Surrogate-model predictions

Nb6C5(11-1) deposited on tetragonal HfO2(101) by estimated r2SCAN+rVV10 (remark: this method failed a lab check: work of separation) → work per unit area to separate the interface into two free surfaces 2.02 J/m^2
P4/mcc NbTe4(110) on F-43m ZnS(110) by estimated r2SCAN+rVV10 (remark: this method failed a lab check: work of separation) → work per unit area to separate the interface into two free surfaces 0.24 J/m^2
PtGe(001) deposited on ZrSi2(001) by estimated r2SCAN+rVV10 → work per unit area to separate the interface into two free surfaces 2.11 J/m^2
Sr3SiO(010) deposited on NaI(100) by estimated r2SCAN+rVV10 → work per unit area to separate the interface into two free surfaces 0.47 J/m^2
I41/a BaAu2O4(100) on Pmn21 Cu2CdGeS4(110) by estimated r2SCAN+rVV10 → work per unit area to separate the interface into two free surfaces 1.19 J/m^2
Cr(111) deposited on monoclinic MoO2(100) by estimated r2SCAN+rVV10 → work per unit area to separate the interface into two free surfaces 3.08 J/m^2
ScS(100) deposited on KF(100) by estimated r2SCAN+rVV10 (remark: this method failed a lab check: work of separation) → work per unit area to separate the interface into two free surfaces 0.58 J/m^2
Fm-3m Fe3Si(110) on P63/mmc Hf(0001) by estimated r2SCAN+rVV10 → work per unit area to separate the interface into two free surfaces 4.14 J/m^2
YbIn(100) deposited on InP(100) by estimated r2SCAN+rVV10 (remark: this method failed a lab check: work of separation) → work per unit area to separate the interface into two free surfaces 2.38 J/m^2
Pcca BiGaO3(010) on Cmc21 Si2N2O(100) by estimated r2SCAN+rVV10 → work per unit area to separate the interface into two free surfaces 0.57 J/m^2
Cs2GeF6(110) deposited on RbCaF3(110) by estimated r2SCAN+rVV10 → work per unit area to separate the interface into two free surfaces 0.42 J/m^2
YGe(001) deposited on Si(100) by estimated r2SCAN+rVV10 (remark: this method failed a lab check: work of separation) → work per unit area to separate the interface into two free surfaces 1.85 J/m^2
CuPd(110) on MgB-ended MgB2(10−14) (aluminium diboride structure) by estimated r2SCAN+rVV10 (remark: this method has passed no lab check, and failed one on pairs that react) → reversible work per unit area to separate the interface into two free surfaces 3.18 J/m^2
C2/c Li3TaO4(001) on I-4 Cu2ZnGeTe4(100) by estimated r2SCAN+rVV10 → work per unit area to separate the interface into two free surfaces 0.28 J/m^2
Ti3O(10-10) deposited on Be2C(111) by estimated r2SCAN+rVV10 (remark: this method failed a lab check: work of separation) → work per unit area to separate the interface into two free surfaces 2.27 J/m^2
MgPd(110) deposited on MgB2(10-11) by estimated r2SCAN+rVV10 → work per unit area to separate the interface into two free surfaces 2.45 J/m^2
R-3m Ge4As2Te7(0001) on I222 Ag2BaSnS4(010) by estimated r2SCAN+rVV10 → work per unit area to separate the interface into two free surfaces 0.28 J/m^2
Fe(110) deposited on KYS2(0001) by estimated r2SCAN+rVV10 (remark: this method failed a lab check: work of separation) → work per unit area to separate the interface into two free surfaces 0.35 J/m^2
MoSi2(101) deposited on As2O5(101) by estimated r2SCAN+rVV10 (remark: this method failed a lab check: work of separation) → work per unit area to separate the interface into two free surfaces 2.83 J/m^2
TaO2(100) deposited on hexagonal C(0001) by estimated r2SCAN+rVV10 → work per unit area to separate the interface into two free surfaces 0.43 J/m^2
NbC(100) deposited on BaHBr(001) by estimated r2SCAN+rVV10 (remark: this method failed a lab check: work of separation) → work per unit area to separate the interface into two free surfaces 0.5 J/m^2
ZrB12(100) deposited on LaCuO3(01-12) by estimated r2SCAN+rVV10 → work per unit area to separate the interface into two free surfaces 5.87 J/m^2
P-3m1 TiTe2(0001) on Fd-3m Ag2MoO4(111) by estimated r2SCAN+rVV10 (remark: this method failed a lab check: work of separation) → work per unit area to separate the interface into two free surfaces 0.43 J/m^2
ThO2(111) deposited on BaZnOS(011) by estimated r2SCAN+rVV10 → work per unit area to separate the interface into two free surfaces 0.74 J/m^2
AgMg(110) on Mo2N(100) (anti-anatase structure) by estimated r2SCAN+rVV10 (remark: this method has passed no lab check, and failed one on pairs that react) → reversible work per unit area to separate the interface into two free surfaces 2.19 J/m^2
V8N(100) deposited on Sn(101) by estimated r2SCAN+rVV10 → work per unit area to separate the interface into two free surfaces 3.16 J/m^2
Cu(111) deposited on Ti8Se3(20-1) by estimated r2SCAN+rVV10 → work per unit area to separate the interface into two free surfaces 3.56 J/m^2
GdSb(100) deposited on LiGa(110) by estimated r2SCAN+rVV10 → work per unit area to separate the interface into two free surfaces 1.27 J/m^2
LaPb3(111) deposited on Rb2PtS2(011) by estimated r2SCAN+rVV10 (remark: this method failed a lab check: work of separation) → work per unit area to separate the interface into two free surfaces 0.54 J/m^2
KLaS2(0001) deposited on Sr2GeSe4(100) by estimated r2SCAN+rVV10 → work per unit area to separate the interface into two free surfaces 0.72 J/m^2
SmRh(100) deposited on Tc(10-11) by estimated r2SCAN+rVV10 → work per unit area to separate the interface into two free surfaces 4.49 J/m^2
I4/mcm Fe2B(101) on Pmc21 AlGaN2(010) [wurtzite (10-10)] by estimated r2SCAN+rVV10 (remark: this method failed a lab check: work of separation) → work per unit area to separate the interface into two free surfaces 2.35 J/m^2